Crystal & Method & Remark & VBM of the first layer relative to the second layer [eV] \\
\hline
β-Ga$_2$O$_3$–β-AlGaO$_3$ heterointerface on β-Al$_{1.25}$Ga$_{0.75}$O$_3$(−201) & an ML model of a dielectric-dependent hybrid with spin–orbit coupling & this method failed a lab check & 0.22 \\
PbHf$_{0.75}$Ti$_{0.25}$O$_3$–Ba$_{0.5}$Pb$_{0.5}$Sn$_{0.5}$Ti$_{0.5}$O$_3$ heterointerface on Ba$_{0.5}$Pb$_{0.5}$Sn$_{0.5}$Ti$_{0.5}$O$_3$(001) & an ML model of a dielectric-dependent hybrid with spin–orbit coupling & this method failed a lab check & 0.57 \\
AgNbO$_3$–Ba$_{0.5}$Pb$_{0.5}$TiO$_3$ heterointerface on GdScO$_3$(001) & an ML model of a dielectric-dependent hybrid with spin–orbit coupling & this method failed a lab check & -0.06 \\
β-AlGaO$_3$–β-Al$_{1.5}$In$_{0.25}$Ga$_{0.25}$O$_3$ heterointerface on β-Al$_{0.5}$In$_{0.5}$GaO$_3$(010) & an ML model of a dielectric-dependent hybrid with spin–orbit coupling & this method failed a lab check & 0.22 \\
KTa0.5Sb0.5O3/K0.5Ag0.5NbO3 on K0.5Ag0.5SbO3(001) & an ML model of a dielectric-dependent hybrid with spin–orbit coupling & this method failed a lab check & -0.94 \\
KSbO$_3$–LaAl$_{0.5}$In$_{0.5}$O$_3$ heterointerface on SrTiO$_3$(001) & an ML model of a dielectric-dependent hybrid with spin–orbit coupling & this method failed a lab check & -0.36 \\
La0.5Y0.5ScO3/PbTi0.5Hf0.5O3 on NdGaO3(001) & an ML model of a dielectric-dependent hybrid with spin–orbit coupling & this method failed a lab check & -0.99 \\
Sr$_{0.5}$Pb$_{0.5}$Sn$_{0.75}$Ti$_{0.25}$O$_3$–AgTaO$_3$ heterointerface on K$_{0.5}$Ag$_{0.5}$TaO$_3$(001) & an ML model of a dielectric-dependent hybrid with spin–orbit coupling & this method failed a lab check & 0.16 \\
NaNbO3/PbHf0.25Ge0.75O3 on KTaO3(001) & an ML model of a dielectric-dependent hybrid with spin–orbit coupling & this method failed a lab check & -0.72 \\
Y$_{0.5}$Bi$_{0.5}$Sc$_{0.75}$Lu$_{0.25}$O$_3$–KTaO$_3$ heterointerface on PrScO$_3$(001) & an ML model of a dielectric-dependent hybrid with spin–orbit coupling & this method failed a lab check & 0.87 \\
KNbO$_3$–BiInO$_3$ heterointerface on BaSnO$_3$(001) & an ML model of a dielectric-dependent hybrid with spin–orbit coupling & this method failed a lab check & -0.33 \\
SrZrO$_3$–KTaO$_3$ heterointerface on Sr$_{0.5}$Pb$_{0.5}$Hf$_{0.75}$Sn$_{0.25}$O$_3$(001) & an ML model of a dielectric-dependent hybrid with spin–orbit coupling & this method failed a lab check & -0.53 \\